# Neural-network predictions for real and hypothetical materials (not first-principles results)

ML-r2SCAN+U predicts that NiTiV2O8 (P-3m1) has a static k value of 19. ML-DFT-r2SCAN gives MgFeRuSi (F-43m) a predicted E_gap of 0.0 eV. ML-DFT-r2SCAN gives HfPt2 (Fd-3m) a predicted E_gap of 0.0 eV. ML-r2SCANh gives ScCrO3 (Pnma) a formation energy of -3.2 eV per atom. ML-DFT-r2SCAN predicts that the (10-17) surface plane of CuBi3 (R-3m) has a F adsorption energy (r2SCAN) of -0.3 eV. ML-DFT-r2SCAN predicts that the (010) surface plane of Ce2Ru2In (Cmmm) has a vacuum work function of 3.7 eV. ML-DFT-r2SCAN predicts that the (107) surface plane of Mg2IrMn2 (I4/mmm) has a vacuum work function of 3.9 eV. ML-r2SCAN+rVV10 gives amorphous Ga45As9Te32S14 (at.%) (remark: a learned potential made the glass) a mass density (ρ) of 5.0 g/cc.